# Properties predicted by machine learning for possibly hypothetical materials (not calculations)

Task: estimate the ML-r2SCAN with HSE06 band edges result for an As atom occupying a Sn lattice site in hexagonal Tb3CuSnS7 (P63) (at the chemical potential limit most favorable to the defect) (remark: further charges may be stable).
Answer: formation energy at the VBM for charge state +1 -0.40 eV

Task: estimate the ML-r2SCAN+rVV10 with HSE06 band edges result for a Ge atom occupying a P lattice site in orthorhombic Sr2CaP2 (Ibam) (at the chemical potential limit most favorable to the defect) (remark: further charges may be stable).
Answer: formation energy at the VBM for charge state +1 0.66 eV

Q: What does ML-r2SCAN+rVV10 with HSE06 band edges give for a S vacancy in monoclinic Ge2TeS (Pm) (at the chemical potential limit most favorable to the defect) (remark: further charges may be stable)?
A: The formation energy at the VBM for charge state +1 is 1.79 eV.

Q: What does ML-r2SCAN with HSE06 band edges give for a N atom occupying a Se lattice site in monoclinic Zn3SeS2 (Cc) (at the chemical potential limit most favorable to the defect) (remark: further charges may be stable)?
A: The formation energy at the VBM for charge state +1 is 3.44 eV.

Task: estimate the ML-r2SCAN with HSE06 band edges result for interstitial H in tetragonal PtS (P42/m) (at the chemical potential limit most favorable to the defect) (remark: further charges may be stable).
Answer: formation energy at the VBM for charge state +1 0.04 eV

Q: What does ML-r2SCAN with HSE06 band edges give for a Ge antisite on the O site in tetragonal GeO2 (I-42d) (at the chemical potential limit most favorable to the defect) (remark: further charges may be stable)?
A: The formation energy at the VBM for charge state +1 is 0.16 eV.

Task: estimate the ML-r2SCAN with HSE06 band edges result for a Se vacancy in defect chalcopyrite ZnAl2Se4 (at the chemical potential limit most favorable to the defect) (remark: further charges may be stable).
Answer: formation energy at the VBM for charge state +1 1.11 eV

Q: What does ML-r2SCAN with HSE06 band edges give for a F atom occupying a S lattice site in tetragonal CuAlGeS4 (I-4) (at the chemical potential limit most favorable to the defect) (remark: further charges may be stable)?
A: The formation energy at the VBM for charge state +1 is 0.69 eV.

Task: estimate the ML-r2SCAN+rVV10 with HSE06 band edges result for a F atom occupying a Se lattice site in triclinic Bi4(Si2Se6)3 (P-1) (at the chemical potential limit most favorable to the defect) (remark: further charges may be stable).
Answer: formation energy at the VBM for charge state +1 -0.35 eV

Q: What does ML-r2SCAN with HSE06 band edges give for a Ca atom occupying an O lattice site in monoclinic RbLiMoO4 (Cc) (at the chemical potential limit most favorable to the defect) (remark: further charges may be stable)?
A: The formation energy at the VBM for charge state +1 is -0.01 eV.

Task: estimate the ML-r2SCAN with HSE06 band edges result for interstitial H in monoclinic LaSiP3 (P21/c) (at the chemical potential limit most favorable to the defect) (remark: further charges may be stable).
Answer: formation energy at the VBM for charge state +1 0.39 eV

Q: What does ML-r2SCAN with HSE06 band edges give for Pt on Cd's site in AgCuCdSiSe4 (I-4) (in the growth that favours it most) (remark: further charges may be stable)?
A: The formation energy at the VBM for charge state +1 is 1.52 eV.

Q: What does ML-r2SCAN+rVV10 with HSE06 band edges give for a N atom occupying a S lattice site in monoclinic Sr3Sb2S8 (P21/m) (at the chemical potential limit most favorable to the defect) (remark: further charges may be stable)?
A: The formation energy at the VBM for charge state +1 is 2.84 eV.

Q: What does ML-r2SCAN with HSE06 band edges give for interstitial H in cubic ZnS (Fm-3m) (at the chemical potential limit most favorable to the defect) (remark: further charges may be stable)?
A: The formation energy at the VBM for charge state +1 is 0.54 eV.

Q: What does ML-r2SCAN with HSE06 band edges give for interstitial H in orthorhombic Na3BS3 (Pnma) (at the chemical potential limit most favorable to the defect) (remark: further charges may be stable)?
A: The formation energy at the VBM for charge state +1 is 0.09 eV.

Q: What does ML-r2SCAN with HSE06 band edges give for interstitial H in orthorhombic NaP (P212121) (at the chemical potential limit most favorable to the defect) (remark: further charges may be stable)?
A: The formation energy at the VBM for charge state +1 is 0.80 eV.

Q: What does ML-r2SCAN with HSE06 band edges give for Te vacancy in Ag2Al2Te3S (C2) (in the growth that favours it most) (remark: further charges may be stable)?
A: The formation energy at the VBM for charge state +1 is 2.18 eV.

Q: What does ML-r2SCAN with HSE06 band edges give for a N atom occupying a Ge lattice site in monoclinic Ge5Si11 (Cm) (at the chemical potential limit most favorable to the defect) (remark: further charges may be stable)?
A: The formation energy at the VBM for charge state +1 is 3.68 eV.

Task: estimate the ML-r2SCAN with HSE06 band edges result for an As self-interstitial in tetragonal GaAlAs2 (I-42d) (at the chemical potential limit most favorable to the defect) (remark: further charges may be stable).
Answer: formation energy at the VBM for charge state +1 2.70 eV

Q: What does ML-r2SCAN with HSE06 band edges give for Co on Si's site in Ag2BeSiS4 (I-4) (in the growth that favours it most) (remark: further charges may be stable)?
A: The formation energy at the VBM for charge state +1 is 1.04 eV.

Q: What does ML-r2SCAN with HSE06 band edges give for interstitial H in Mg2SiO4 (Imma) (in the growth that favours it most) (remark: further charges may be stable)?
A: The formation energy at the VBM for charge state +1 is -1.64 eV.

Q: What does ML-r2SCAN with HSE06 band edges give for a Cl atom occupying an O lattice site in monoclinic SrCuSbOSe2 (P21/m) (at the chemical potential limit most favorable to the defect) (remark: further charges may be stable)?
A: The formation energy at the VBM for charge state +1 is 0.87 eV.

Task: estimate the ML-r2SCAN+rVV10 with HSE06 band edges result for a Zn antisite on the Te site in tetragonal Zn3CuTe4 (I-42m) (at the chemical potential limit most favorable to the defect) (remark: further charges may be stable).
Answer: formation energy at the VBM for charge state +1 2.06 eV

Q: What does ML-r2SCAN with HSE06 band edges give for a Zn atom occupying a Pd lattice site in tetragonal La2Pd2O5 (P42/m) (at the chemical potential limit most favorable to the defect) (remark: further charges may be stable)?
A: The formation energy at the VBM for charge state +1 is 0.31 eV.

Q: What does ML-r2SCAN+rVV10 with HSE06 band edges give for Ta on Hf's site in HfS2 (P63/mmc) (in the growth that favours it most) (remark: further charges may be stable)?
A: The formation energy at the VBM for charge state +1 is -0.66 eV.

Task: estimate the ML-r2SCAN+rVV10 with HSE06 band edges result for Ga on Zn's site in Ca2HgZnSe4 (I-42m) (in the growth that favours it most) (remark: further charges may be stable).
Answer: formation energy at the VBM for charge state +1 -1.27 eV

Q: What does ML-r2SCAN with HSE06 band edges give for Zr on La's site in LaCuO2 (R-3m) (in the growth that favours it most) (remark: further charges may be stable)?
A: The formation energy at the VBM for charge state +1 is 0.04 eV.

Task: estimate the ML-r2SCAN with HSE06 band edges result for interstitial S in SrZn3S4 (Pmn21) (in the growth that favours it most) (remark: further charges may be stable).
Answer: formation energy at the VBM for charge state +1 0.60 eV

Task: estimate the ML-r2SCAN+rVV10 with HSE06 band edges result for a Te antisite on the Ga site in chalcopyrite AgGaTe2 (at the chemical potential limit most favorable to the defect) (remark: further charges may be stable).
Answer: formation energy at the VBM for charge state +1 1.17 eV

Q: What does ML-r2SCAN with HSE06 band edges give for a H atom occupying an O lattice site in hexagonal Sn5W8O22 (P63/m) (at the chemical potential limit most favorable to the defect) (remark: further charges may be stable)?
A: The formation energy at the VBM for charge state +1 is -0.31 eV.

Q: What does ML-r2SCAN+rVV10 with HSE06 band edges give for Sn on As's site in As2Te3 (C2/m) (in the growth that favours it most) (remark: further charges may be stable)?
A: The formation energy at the VBM for charge state +1 is 0.04 eV.

Task: estimate the ML-r2SCAN with HSE06 band edges result for C on O's site in NaZnAsO4 (P21/c) (in the growth that favours it most) (remark: further charges may be stable).
Answer: formation energy at the VBM for charge state +1 2.40 eV